Compound & Space group & Functional & Density [g/cm³] \\
\hline
Cs₂FrMg₃P₃ & No. 129 & ML-r2SCAN+rVV10 & 4.14 \\
CuGe₂RhY₂ & No. 2 & ML-r²SCAN & 7.15 \\